ML estimates for possibly hypothetical materials.

At the ML-r²SCAN level, monoclinic barium platinum silicide (BaPt$_2$Si$_2$) [C2/c, #15] shows a formation enthalpy of -1.0 eV/atom.
According to ML-RPBE, the (010) face of orthorhombic intermetallic Sr$_3$Cu$_2$Ga$_3$ [Cmcm, #63] has a CO adsorption energy (RPBE) of -0.9 eV.
At the ML-r²SCAN level, tetragonal lanthanum scandium aluminum carbide (La$_2$ScAlC) [P4/mmm, #123] shows a free-carrier plasma frequency of 1.8 eV.
According to ML-r2SCAN+rVV10 with HSE06 band edges, the cubic PtSn$_2$(110)/trigonal La$_2$O$_3$(0001) interface (remark: this method failed a lab check) has an E$_c$ − E$_F$ at the interface of 2.4 eV.
At the ML-r²SCAN level, Mg5Pd6Bi [Cmmm] shows a free-carrier plasma frequency of 5.1 eV.
According to ML-r²SCAN, the (22$\bar{1}$) face of monoclinic Ca$_2$(O$_2$)Cl$_3$ [C2/m, #12] has a surface energy σ of 0.2 J/m2.
At the ML-r²SCAN level, amorphous Zn52Si48 oxide (remark: a learned potential made the glass) shows a static dielectric constant of 8.
At the ML-r2SCAN with HSE06 band edges level, WGe$_2$/Si(001), with segregated Ag (remark: this method failed a lab check) shows an E$_c$ − E$_F$ at the interface of 0.5 eV.
According to ML-r²SCAN, an amorphous SiO$_2$/HfO$_2$ gate stack with 75% Zr–25% Po oxide dipole layer (remark: a learned potential made the glass; this method failed a lab check; the HfO2 is largely crystalline) has a ΔV$_T$ of -0.53 V.
At the ML-r2SCAN with HSE06 band edges level, a lanthanum monovacancy in orthorhombic lanthanum bismuth oxide (LaBiO$_4$) [Cmc2$_1$, #36] (remark: further charges may be stable) shows a (0/+) CTL above the VBM of 1.4 eV.
At the ML-r2SCAN+rVV10 level, a-C$_{50}$Ge$_{27}$H$_{23}$ (density 1.963 g/cm³) (remark: a learned potential made the glass) shows a formation energy of 0.4 eV/atom.
At the ML-r2SCAN+rVV10 with HSE06 band edges level, Cmc21 Cs2Se3(010) on P63mc ZnO(10-10) shows a barrier height for holes going from Cs$_2$Se$_3$ to ZnO of 1.3 eV.